Properties predicted by machine learning for known or invented materials (not first-principles results).

The (010) face of monoclinic zirconium titanate (ZrTiO<sub>4</sub>) (P2/c) (from the bulk band edges) was studied in ML-DFT-r2SCAN, where its IP equals 8.08 eV. The (010) face of triplite (manganese(II) phosphate fluoride) (from the bulk band edges) was studied in ML-DFT-HSE06, where its IP equals 6.77 eV. Within ML-DFT-HSE06, the (111) face of cubic strontium fluoride (SrF<sub>2</sub>) (Fm-3m) (from the bulk band edges) is found to have an IP of 9.36 eV. Within ML-DFT-HSE06, monoclinic Ba<sub>4</sub>Mg(CN<sub>2</sub>)<sub>4</sub>Br<sub>2</sub>(110) (P2<sub>1</sub>/c) (from the bulk band edges) is found to have an IP of 6.06 eV. Within ML-DFT-HSE06, the (10-1) surface of Ba2TaN3 (C2/c) (from the bulk band edges) is found to have an IP of 2.74 eV. The (100) face of orthorhombic cesium niobate (CsNbO<sub>3</sub>) (Amm2) (from the bulk band edges) was studied in ML-DFT-HSE06, where its IP equals 4.67 eV. The (001) surface of TcB3O8 (P21) (from the bulk band edges) was studied in ML-DFT-r2SCAN, where its IP equals 8.61 eV. Within ML-DFT-r2SCAN, the (010) surface of GeTi3O7 (P21/m) (from the bulk band edges) is found to have an IP of 6.19 eV. Within ML-DFT-HSE06, tetragonal AgZn<sub>2</sub>AlTe<sub>4</sub>(001) (I-42m) (from the bulk band edges) is found to have an IP of 5.47 eV. Within ML-DFT-r2SCAN, monoclinic Li<sub>4</sub>SO<sub>5</sub>(110) (C2/c) (from the bulk band edges) is found to have an IP of 5.82 eV. Within ML-DFT-HSE06, trigonal Ba<sub>2</sub>Al<sub>3</sub>Ga<sub>3</sub>O<sub>11</sub>(10-10) (P3<sub>1</sub>) (from the bulk band edges) is found to have an IP of 7.55 eV. Within ML-DFT-r2SCAN, monoclinic AgMg<sub>2</sub>InSe<sub>4</sub>(010) (Cm) (from the bulk band edges) is found to have an IP of 5.33 eV.